# A fitted model's guesses (not calculations)

When CuHgAsSe (R3m) is calculated with ML-DFT-r2SCAN, the mean linear thermal expansion at 300 K is 8.7 ppm/K.
We ran ML-r²SCAN+rVV10 on Na$_2$OsCl$_6$ (P$\bar{3}$1m) and found that its mean electron effective mass is 14.8 electron masses.
We ran ML-r²SCAN+U and HSE06 on MnMo$_2$SnO$_6$ (R3) and found that its electronic permittivity is 5.72.
We ran ML-r²SCAN with HSE06 band edges on an interstitial H atom in Rh2O3(II)-type gallia (in the growth limit that most favours this defect) (remark: further charges may be stable) and found that its formation energy with Fermi level in mid gap is 0.53 eV.
We ran an ML model of a dielectric-dependent hybrid+SOC on the Ba$_{0.5}$Pb$_{0.5}$Sn$_{0.75}$Ti$_{0.25}$O$_3$/KTa$_{0.25}$Nb$_{0.75}$O$_3$ interface grown on LaScO$_3$(001) (remark: this method failed a lab check) and found that its electron barrier from the first layer into the second is -1.21 eV.
We ran ML-DFT-r2SCAN on RbSbTeSe (P1) and found that its shear modulus is 5.0 GPa.
When Fe on Sr's site in Sr2Nd2O5 (R-3m) is calculated with ML-DFT-HSE06 (remark: further charges may be stable; 4f levels left out), the transition level above valence band (0/-1) is 4.09 eV.
When the (1 1 0) face of Sr$_7$ZrN$_6$ (Pbcn) is calculated with ML-r²SCAN+rVV10, the ionization potential is 2.00 eV.
When Zn7BiO7N (P3m1) is calculated with ML-DFT-HSE06, the estimated band gap is 1.84 eV.
When Al$_3$TlSe$_7$ (Pnma) is calculated with ML-r²SCAN+rVV10 (remark: without LO-TO splitting), the highest zone-center phonon frequency is 409 cm⁻¹.
When the (0 0 1) face of Nb$_3$Mo (Cmmm) is calculated with ML-DFT-r2SCAN, the surface energy is 2.46 J/m².
When Tl$_{21}$Cr$_7$FeBi$_3$O$_{48}$ (P$\bar{3}$m1) is calculated with ML-DFT-HSE06, the estimated band gap is 0.42 eV.
We ran ML-r²SCAN+rVV10 on orthorhombic Rb$_2$S$_5$ (001) on a rhombohedral NaBiO$_3$ (0001) substrate (remark: this method failed a lab check) and found that its work of separation is 0.35 J/m².
We ran ML-r²SCAN+rVV10 with HSE06 band edges on the rock-salt LiI (100)/tetragonal La$_2$O$_2$Te (102) interface and found that its valence offset (film less substrate) is -1.74 eV.
We ran ML-DFT-PBEsol on Ta$_4$Ge (Pnnm) and found that its resistivity at 300 K is 121 μΩ cm.
When GdAg (Pm-3m) is calculated with ML-DFT-r2SCAN, the bulk modulus is 67 GPa.
When KTbTe$_2$ (R$\bar{3}$m) is calculated with ML-DFT-HSE06 (remark: 4f levels left out), the estimated band gap is 1.89 eV.
We ran ML-r²SCAN+rVV10 on Nb (110)/Si-ended RuSi (111) (caesium chloride structure) (remark: this method failed a lab check) and found that its work of separation is 4.18 J/m².
We ran ML-DFT-r2SCAN on the (110) surface of Ti3InB (Pm-3m) and found that its work function is 3.07 eV.
We ran ML-DFT-r2SCAN on Gd2Ru2Cd (P4/mbm) and found that its bulk modulus is 95 GPa.
We ran ML-DFT-r2SCAN on the (0001) face of La$_2$CSe (P6$_3$/mmc) and found that its work function is 4.68 eV.
We ran ML-DFT-r2SCAN on Ca6Cd3Sn3P6Se2S4 (P-4m2) and found that its mean lattice thermal conductivity with one isotope of each element at 300 K by the Boltzmann equation in r2SCAN is 3.8 W/(m K).
When a single In ↔ Ca site swap in calcium indate (Fd$\bar{3}$m) (charge: 0) is calculated with ML-DFT-r2SCAN, the energy to exchange two nearby atoms is 0.73 eV.
When NiAl (110)/Sc$_2$O$_3$ (110) (bixbyite structure) is calculated with ML-r²SCAN+rVV10 with HSE06 band edges, the electron barrier is 2.03 eV.